La$_{6}$C$_{4}$As [#123]
functional: ML-r²SCAN
resistivity times mean free path along worst axis: 87 ×10⁻¹⁶ Ω m²

Zn$_{9}$CuRu$_{2}$ [#139]
functional: ML-r²SCAN
resistivity times mean free path along worst axis: 19.9 ×10⁻¹⁶ Ω m²